## hexagonal Ba₃ZnTiCrO₉ [P6₃mc, #186]
ML-r2SCAN shifted to the HSE06 gap results
predicted optical absorption onset relative to Eg: 0.084 eV

## monoclinic KPbGeF₅ [C2/c, #15]
ML-r2SCAN+U shifted to the HSE06 gap results
predicted optical absorption onset relative to Eg: 0.131 eV

## InSiP [Imm2]
ML-r2SCAN+rVV10 results
splitting between the lowest and second-lowest conduction bands: 0.20 eV

## Rb3NaRe2O9 [P63/mmc]
ML-r2SCAN shifted to the HSE06 gap results
photon energy hν at the 1 per micron onset of direct absorption: 4.04 eV